Machine-learning estimates for possibly hypothetical materials (not first-principles results)

ML-r²SCAN+rVV10 with HSE06 band edges run on Fm-3m Co(110) contact to P-4m2 HgCdTe2(001) [zincblende (100)] (remark: this method failed a lab check) finished: electron injection barrier = -0.25 eV
ML-r²SCAN+rVV10 with HSE06 band edges run on Pm-3m Fe4N(100) contact to Fm-3m MgO(100) (remark: this method failed a lab check) finished: electron injection barrier = 2.77 eV
ML-r²SCAN+rVV10 with HSE06 band edges run on Pm-3m LuPd(110) contact to C2/m As2Te3(201) (remark: this method failed a lab check) finished: electron injection barrier = 0.15 eV
ML-r²SCAN+rVV10 with HSE06 band edges run on P-3m1 Co2AlSi2(01-11) contact to Pmn21 Cu3PSe4(010) (remark: this method failed a lab check) finished: electron injection barrier = 0.54 eV